the orthorhombic AuSn4(010)/tetragonal SnO2(100) interface, lattice match 2 was studied in ML-r2SCAN+rVV10 (remark: this method failed a lab check), where its work of separation equals 0.83 J/m².
the tetragonal InGaAs2(100) [zincblende (110)]/tetragonal Sr4P2O(001) interface was studied in ML-r2SCAN+rVV10 (remark: this method failed a lab check), where its work of separation equals 0.72 J/m².
the rhombohedral SrNiF6(11-20)/cubic SrS(100) interface was studied in ML-r2SCAN+rVV10 (remark: this method failed a lab check), where its work of separation equals 1.07 J/m².
the cubic BaSe(100)/monoclinic Bi2Se3O10(100) interface was studied in ML-r2SCAN+rVV10 (remark: this method failed a lab check), where its work of separation equals 0.59 J/m².